# Learned estimates of DFT results for materials that may not exist

Hf3GeO8(111) (space group P1, triclinic) by ML-DFT (r2SCAN) => valence band maximum below the vacuum level 7.23 eV
glassy Si7Sb19Te5S69 (at.%) by ML-r2SCAN+D3 (remark: a learned potential made the glass) => estimated E_gap (excl. tail states) 1.55 eV
PtSeS(11-20) (space group P3m1, trigonal) by ML-RPBE => *CO adsorption energy ΔE from RPBE -1.18 eV
Mn2IrO6 (space group P321, trigonal) by ML-r2SCAN+U+rVV10 => modulus of elasticity in shear 108 GPa
AgInOS(11-20) (space group P3m1, trigonal), from the bulk band edges by ML-DFT (r2SCAN) => valence band maximum below the vacuum level 5.59 eV
Ba6Ga3Sb(031) (space group Amm2, orthorhombic) by ML-DFT (r2SCAN) => γ_surf 0.44 J/m²
a-SiO2/a-HfO2 heterostructure with a ternary oxide interlayer of 75 cation% Ti and 25 cation% La by ML-DFT (r2SCAN) (remark: a learned potential made the glass; this method failed a lab check; the HfO2 is largely crystalline) => threshold voltage shift -0.219 V
TeO2 (space group Pnma, orthorhombic), O_Te–Te_O double antisite, charge: 0 by ML-r2SCAN+U => swap energy ΔE_swap for two nearby atoms 6.11 eV
La2O2Se(0001) (P-3m1) covered by Al(111) (Fm-3m) by ML-r2SCAN+rVV10 (remark: this method failed a lab check) => interface separation energy 0.97 J/m²
La3ONTe2 (space group Pnma, orthorhombic) by ML-r2SCAN+rVV10 => estimated bandgap 1.63 eV
La4AuIr (space group F-43m, cubic) by ML-DFT (r2SCAN) => bulk modulus 54 GPa
glassy Nb2O5–TiO2 (42.9 mol% Nb2O5, 57.1 mol% TiO2) by ML-r2SCAN+rVV10 (remark: a learned potential made the glass) => mass density ρm 4.22 g/cm^3